Machine-learning estimates for real and hypothetical materials (not first-principles results)

a-As₁₈In₉Se₆₁Te₁₂
functional: ML-r2SCAN+rVV10
remark: a learned potential made the glass
ρ: 4.84 g/cc

AgCdInS₃ (P-1)
functional: ML-HSE06
estimated band-gap energy: 1.48 eV

MgTa₂Co₃Si₁₀Sn₂ (C2/m)
functional: ML-r2SCAN
compression modulus: 141 GPa

TaPdPt2 (I4/mmm)
functional: ML-r2SCAN
rigidity modulus: 113 GPa

Li2GaAu (Pmma), (112) surface
functional: ML-r2SCAN
vacuum work function: 3.57 eV

Li₂Tl₂Mo₂Cl₆F₅ (P1)
functional: ML-r2SCAN+U
enthalpy of formation: -1.99 eV atom⁻¹

Y₃Bi₅O₁₂ (I222)
functional: ML-r2SCAN+U
compression modulus: 77 GPa

Ba3HgThS6 (R-3c)
functional: ML-r2SCAN+rVV10
CBM effective mass: 0.80 m_0